Estimates, from a fitted model

Columns: ML-estimated specific electrical resistance [μΩ·cm]; ML-estimated thermal conductivity k [W/m·K]
NZn4: 45.0 19.6
Fe3W: 75 14.6
Cr3ZnS: 115 4.84
BaSb2Ru2: 61 14.1
DyRu4Sb12: 337 2.28
PSSc: 115 6.0
Al2CCr3: 276 6.3
Ge4Ta: 49.3 18.2
Mn3.2Ge0.8: 171 8.5
Au2NbNi9Si5: 91 10.0
KS2Ta14: 111 4.36
Al2Au2Y: 26.3 31.5
BaSi3: 100 8.9
SmLu2B6: 28.6 36.2
Au3Ho3Ni10Si2: 44.4 18.6
Pnma InPdSr: 26.2 29.3
Mn2B2Pt: 103 15.0
AsIrRh: 79 12.7
ruthenium trioxide: 116 10.4
I4/mmm SrCo1.99Ni0.01P2: 47.6 19.1
BeRh: 7.3 124
AuC6: 19.9 51
LuBiC: 107 12.0
As12Hf4Pr: 207 4.25